Estimates for ideal, clean interfaces

P63/mmc Re(10-11) on F-43m CuCl(110) was studied in ML-estimated r²SCAN+rVV10 (remark: this method failed a lab check: work of separation), where its work of separation equals 1.91 J/m².
RbCl(100) with a tetragonal HfO$_2$(001) overlayer was studied in ML-estimated r²SCAN+rVV10, where its work of separation equals 0.34 J/m².
Within ML-estimated r²SCAN+rVV10, P63/mcm Sc5Ge3(10-10) on Cmcm InI(010) (remark: this method failed a lab check: work of separation) is found to have a work of separation of 1.23 J/m².
Pm-3n Mo3Si(110) on P-6m2 WC(10-10) was studied in ML-estimated r²SCAN+rVV10, where its work of separation equals 4.81 J/m².